Within ML-HSE06 + spin-orbit coupling, a HgₓCd₁₋ₓS (x = 0.5)/ZnₓCd₁₋ₓSe (x = 0.5) heterostructure (substrate: InP(001)) (remark: this method failed a lab check) is found to have a valence band offset of Hg₀.₅Cd₀.₅S with respect to Zn₀.₅Cd₀.₅Se of -0.20 eV. a film of fcc gold (100) on pyrochlore gadolinium titanate (110) was studied in ML-r2SCAN+rVV10 with HSE06 band edges (remark: this method failed a lab check; 4f levels left out), where its electron injection barrier equals 1.55 eV. Within ML-r2SCAN, amorphous Ni45Fe35N16Ta4 (remark: a learned potential made the glass) is found to have a dens. of 8.44 g cm⁻³. ordered RbInSe₀.₅S₀.₅ (No. 38) was studied in ML-r2SCAN+rVV10, where its electron effective mass equals 0.38 m_0. α-Ga (001) on top of tetragonal platinum(II) sulfide (100) was studied in ML-r2SCAN+rVV10 (remark: this method failed a lab check), where its ideal work of separation equals 2.00 J m⁻². Rh3GaB (P-3) was studied in ML-r2SCAN, where its αV/3 at room temperature equals 9.1 10⁻⁶/K. Within ML-r2SCAN+rVV10, K(110) on CaO(110) (rock salt structure) (remark: this method failed a lab check) is found to have an ideal work of separation of 0.68 J m⁻². Within ML-r2SCAN+D3, a (0001)-oriented Ge₃Au₄ surface (No. 166) is found to have an E_vac − EF of 4.68 eV. Th2H2SeS2 (R-3m) was studied in ML-HSE06, where its high-frequency dielectric constant ε∞ equals 6.19. C12H20Mg2CuN6O22 (P-1) was studied in ML-r2SCAN+rVV10, where its effective mass (holes) equals 26.2 m_0. La₄TaMo₃Ir₄O₂₄ (No. 2) was studied in ML-r2SCAN+U (remark: without LO-TO splitting), where its highest-frequency Γ mode without LO–TO splitting equals 817 1/cm. Within ML-r2SCAN, ZnTaO₃F (No. 2) (at 300 K) is found to have a lattice thermal conductivity without isotope scattering of 3.15 W m⁻¹ K⁻¹. Within ML-r2SCAN+rVV10, Sr₂Ca₄Ga₁₀Fe₁₅Ru₅ (No. 47) is found to have an enthalpy of formation of -0.18 eV atom⁻¹. Within an ML model of a dielectric-dependent hybrid + spin-orbit coupling, a β-(AlₓGa₁₋ₓ)₂O₃ (x = 0.375)/β-(InₓGa₁₋ₓ)₂O₃ (x = 0.125) heterostructure (substrate: β-Al₀.₇₅In₀.₂₅GaO₃(001)) (remark: this method failed a lab check) is found to have a conduction band offset of β-In₀.₂₅Ga₁.₇₅O₃ with respect to β-Al₀.₇₅Ga₁.₂₅O₃ of -0.80 eV. Within ML-r2SCAN, Fe₅In₆Cu (No. 65) is found to have a predicted band-gap energy of 0.00 eV. Within ML-r2SCAN with HSE06 band edges, N on H's site in C12H10BiBr3N2 (P-1) (remark: further charges may be stable) is found to have a (+/0) CTL above the VBM of 0.35 eV.